Throughout this document, values are a machine-learned model's estimates of what the named functional would produce, not calculations or measurements. Some random noise has been added.

Here the Eb (energy cost of separating the pair) for neutral pair from neutral constituents for C_O-W_Si in hafnium silicate (HfSiO4) (I41/amd) is given by ML-estimated DFT-HSE06 as 3.1 eV.
We report the ML-estimated DFT-HSE06 complex binding energy (energy released on pairing) for neutral defects for Sc on In's site next to interstitial Hf in bixbyite In2O3 (Ia-3) as -0.13 eV.
Question: For the complex formed by an O interstitial and a Ta interstitial in cubic ZnTe (zinc telluride) (F-43m), what is the binding energy (positive if they attract) (between neutral defects) in ML-estimated DFT-HSE06? Answer: 3.30 eV.
Using ML-estimated DFT-HSE06, we find that the pairing energy for neutral pair from neutral constituents (positive = bound) for W on Ti's site next to interstitial F in rutile TiO2 (P42/mnm) is 1.7 eV.
As for the Nb-O pair (Nb_i–O_Te) in zincblende zinc telluride, the association energy (neutral defects, positive = bound) with ML-estimated DFT-HSE06 comes out at 1.43 eV.
The ML-estimated DFT-HSE06 complex binding energy for neutral pair from neutral constituents (isolated defects minus complex) for interstitial Al next to interstitial Hf in zinc-blende InP (F-43m) is 0.8 eV.
